# Machine-learning estimates (not simulated directly)

* BaMn2N2 (P2_1/m), N antisite on the Mn site: ML-HSE06 hybrid DFT (remark: further charges may be stable) transition level above valence band (+1/0) 0.62 eV
* AgCuZnSnSe4 (I-4), Ni on Sn's site: ML-r2SCAN+rVV10 with HSE06 band edges (remark: further charges may be stable) transition level above valence band (+1/0) 0.17 eV
* C13H10BrN3 (P2_1), missing N atom: ML-r2SCAN+rVV10 with HSE06 band edges (remark: further charges may be stable) transition level above valence band (+1/0) 0.32 eV
* SnB2S4 (Cccm), As-for-B substitution: ML-DD-RSH-CAM (remark: further charges may be stable) transition level above valence band (+1/0) 1.07 eV